Sb(011̄2)/1L SnO; ML-r²SCAN+rVV10; unrelaxed work of separation W_sep 0.3 J/m^2
Zn(0001)/1L SnS; ML-r²SCAN+rVV10; unrelaxed work of separation W_sep 0.5 J/m^2
RuO₂(110)/1L MoSe₂; ML-r²SCAN+rVV10; unrelaxed work of separation W_sep 0.4 J/m^2
Pb(111)/1L arsenene; ML-r²SCAN+rVV10; unrelaxed work of separation W_sep 0.4 J/m^2
monolayer MoSi2N4 on TaS2; ML-r²SCAN+rVV10; unrelaxed work of separation W_sep 0.3 J/m^2
Pb(100)/1L ZrS₃; ML-r²SCAN+rVV10; unrelaxed work of separation W_sep 0.4 J/m^2
TiTe₂/1L SnO; ML-r²SCAN+rVV10; unrelaxed work of separation W_sep 0.2 J/m^2
Au(110)/1L α-In₂Se₃ (tetrahedral In down); ML-r²SCAN+rVV10; unrelaxed work of separation W_sep 0.6 J/m^2
W(110)/1L Bi₂Te₃; ML-r²SCAN+rVV10; unrelaxed work of separation W_sep 3.3 J/m^2
Sc(0001)/1L BiOCl; ML-r²SCAN+rVV10; unrelaxed work of separation W_sep 5.4 J/m^2
Pt(111)/1L PdSe₂; ML-r²SCAN+rVV10; unrelaxed work of separation W_sep 1.8 J/m^2
Ni(100)/1L InSe; ML-r²SCAN+rVV10; unrelaxed work of separation W_sep 1.9 J/m^2
Os(101̄0)/1L arsenene; ML-r²SCAN+rVV10; unrelaxed work of separation W_sep 3.2 J/m^2
monolayer MoS2 on Zr(0001); ML-r²SCAN+rVV10; unrelaxed work of separation W_sep 3.0 J/m^2
Td-WTe₂/1L WSi₂N₄; ML-r²SCAN+rVV10; unrelaxed work of separation W_sep 0.3 J/m^2
Td-WTe₂/1L GaSe; ML-r²SCAN+rVV10; unrelaxed work of separation W_sep 0.2 J/m^2
monolayer GaTe on Sc(0001); ML-r²SCAN+rVV10; unrelaxed work of separation W_sep 2.9 J/m^2
monolayer WSSe (Se side down) on TaN(100); ML-r²SCAN+rVV10; unrelaxed work of separation W_sep 1.0 J/m^2
NbC(100)/1L phosphorene; ML-r²SCAN+rVV10; unrelaxed work of separation W_sep 0.9 J/m^2
Y(0001)/1L MoSSe (S side down); ML-r²SCAN+rVV10; unrelaxed work of separation W_sep 2.5 J/m^2
monolayer BiOI on TiTe2; ML-r²SCAN+rVV10; unrelaxed work of separation W_sep 0.2 J/m^2
Ti₂CCl₂/1L BiOI; ML-r²SCAN+rVV10; unrelaxed work of separation W_sep 0.2 J/m^2
Co(101̄0)/1L HfS₂; ML-r²SCAN+rVV10; unrelaxed work of separation W_sep 1.4 J/m^2
Pt(110)/1L MoTe₂; ML-r²SCAN+rVV10; unrelaxed work of separation W_sep 1.8 J/m^2